Estimated by a model fitted to DFT

estimated HSE06 gives interstitial Ru, q = +2 in HfO2 (space group P21/c) (monoclinic) a migration barrier of 3.77 eV.
ML-HSE06 gives a vacancy on the Zr sublattice immediately neighbouring a single La atom replacing Zr in monoclinic ZrO2 (remark: shallow levels aren't counted) a transition level for -1/-3 relative to the VBM of 2.13 eV.
ML-predicted r2SCAN gives substitutional In on the Si sublattice diffusing with a Si vacancy in the 0 charge state in SiC (space group P63mc) (4H) a migration barrier of 5.57 eV.